orthorhombic BaLuO(BO3) (Pnma), migration of the Ba vacancy, ion charge: 2, path: the easiest by ML-HSE06 on a learned potential's paths -> migration barrier 1.58 eV
NdYbS3 (Cmcm), (010) surface by ML-r2SCAN -> work function 5.58 eV
monoclinic MgCdOF3 (C2/m) by ML-r²SCAN+rVV10 -> bulk modulus 92 GPa
Ge/Si0.28125Ge0.65625Sn0.0625 on Si(001) by ML-HSE06 + spin-orbit coupling (remark: this method failed a lab check) -> hole barrier from the first layer into the second 0.15 eV
CaMgP2Se6 homobilayer by ML-r²SCAN+rVV10 (remark: this method failed a lab check) -> work of separation 0.222 J/m²
β-silicon nitride-structured Si3N4(10−10) covered by CuPd(110) by ML-r²SCAN+rVV10 (remark: this method failed a lab check) -> work of separation 2.30 J/m²
monoclinic K5V2S6 (C2/c), K monovacancy by ML-HSE06 (remark: further charges may be stable) -> transition level above valence band (+1/0) 0.11 eV
monoclinic Ga7BN8 (Cm), Si substituting for B by ML-DD-RSH-CAM (remark: further charges may be stable) -> transition level above valence band (0/-1) 3.95 eV
hexagonal NbAl2C3(10-10) (P63/mmc) by ML-r2SCAN -> adsorption energy of NH3 by r2SCAN -1.23 eV
Zn3Ir/HfO2 interface by ML-r2SCAN (remark: a learned potential made the glass) -> unrelaxed work of separation 1.27 J/m²
amorphous Ge56Se32Nb12 oxide by ML-r²SCAN+rVV10 (remark: a learned potential made the glass) -> Young's modulus 46.2 GPa
LaZn/GaP(110) Schottky contact by ML-r²SCAN with HSE06 band edges (remark: this method failed a lab check) -> electron barrier 1.12 eV
BaWO4(101) covered by In(101) by ML-r²SCAN+rVV10 with HSE06 band edges -> electron barrier 2.24 eV
Lu(10-10) [P63/mmc]/YTaO4(010) [P2/c] interface, fit 2 by ML-r²SCAN+rVV10 with HSE06 band edges (remark: this method failed a lab check) -> electron barrier 0.73 eV
monoclinic Cd2Zn2TeSe3 (C2), Te monovacancy, defect formation energy minimized over growth conditions by ML-r²SCAN+rVV10 with HSE06 band edges (remark: further charges may be stable) -> formation energy with Fermi level in mid gap 1.73 eV
Pd2SbSe2 homobilayer by ML-r²SCAN+rVV10 (remark: this method failed a lab check) -> work of separation 0.573 J/m²
As31Ga15Se54 glass by ML-r2SCAN (remark: a learned potential made the glass) -> static dielectric constant 12.9
LaRh3 on AlP(001) by ML-r²SCAN with HSE06 band edges (remark: this method failed a lab check) -> electron barrier 0.60 eV
tetragonal In4ZrC4(001) (I4/m) by ML-r2SCAN -> work function 3.90 eV
trigonal SrMgTc2Bi2H2(11-20) (P3m1) by ML-r2SCAN -> ionization energy 3.97 eV
TiTaFe2 (Fm-3m) by ML-r2SCAN -> plasma frequency 4.73 eV
cubic Au3Ni6Ga2(110) (Im-3m) by ML-r2SCAN -> adsorption energy of H by r2SCAN -0.69 eV
monoclinic Ba3Ga10Sn2Pt5O25 (Cc) by ML-r2SCAN -> estimated band gap 1.09 eV
monoclinic Zr15NiSi16 (Cm) by ML-r2SCAN -> formation energy -0.91 eV per atom